tetragonal ordered In0.75Ga0.25Sb (I-42m), antisite antimony on the indium sublattice (Sb(In))
functional: ML-r2SCAN+rVV10 with HSE06 band edges
remark: further charges may be stable
(+1/0) donor level above the valence band: 0.4 eV